At the ML-r²SCAN level, a dilute Ag solute in Ni (Fm-3m) shows a heat of solution from its element of 1.27 eV.

According to ML-r²SCAN, Ti₃Pt on a Ge (100) substrate has an interface energy of 0.22 J/m².

At the ML-r²SCAN+rVV10 level, the Zr₄ScN₄ (001) surface (I4/m, no. 87) shows a surface energy of 1.75 J/m².

At the ML-r²SCAN level, amorphous S86Sr14 oxynitride with 9% N (remark: a learned potential made the glass) shows a predicted gap with tail states of 3.63 eV.

According to ML-HSE, the Bi₂AsS₂ (201̄) surface (C2/m, no. 12) (from the bulk band edges) has an ionization energy of 4.34 eV.

At the ML-r²SCAN level, CuSr₂O₄ (I4/mmm, no. 139) shows a phonon-limited resistivity at 300 K of 28.4 μΩ cm.

At the ML-HSE06+SOC level, the Ga₀.₃₇₅In₀.₆₂₅As/Al₀.₆₂₅In₀.₃₇₅P heterojunction on a (001) Al₀.₈₇₅Ga₀.₁₂₅P substrate (remark: this method failed a lab check) shows a hole barrier from the first layer into the second of 1.12 eV.

According to ML-r²SCAN+rVV10, PdO (Pbcm) (remark: without LO-TO splitting) has a highest zone-center phonon of 622 cm⁻¹.

At the ML-r²SCAN+rVV10 level, the Rb₃GeTe₃ (001) surface (C2/c, no. 15) shows an ionization energy of 3.66 eV.

According to ML-r²SCAN+rVV10, the (010) surface of ZnAl2SnN4 (Pmn21) has an ionization energy of 5.75 eV.

At the ML-r²SCAN level, Sc₃Ta₂ (P4/mmm, no. 123) shows a shear modulus of 42.8 GPa.

According to ML-r²SCAN, amorphous Co–Mo–B alloy (66 at.% Co, 15 at.% Mo and 19 at.% B) (remark: a learned potential made the glass) has a formation energy of 0.08 eV/atom.

At the ML-r²SCAN+rVV10 level, amorphous silicon-carbon-nitrogen (78 at.% Si, 3 at.% C and 19 at.% N, mass density 2.488 g cm⁻³) (remark: a learned potential made the glass) shows a Young's modulus of 140 GPa.

According to ML-r²SCAN, La2Ag2O2PoS (P4mm) has a static dielectric constant of 23.2.

According to ML-HSE, the SrBiO₄B (001) surface (C2/m, no. 12) (from the bulk band edges) has an ionization energy of 5.73 eV.

According to ML-r²SCAN with HSE06's shift, a-Ga₀.₅₂Ta₀.₄₈Ox (remark: a learned potential made the glass; this method failed a lab check) has a predicted Tauc gap of 4.83 eV.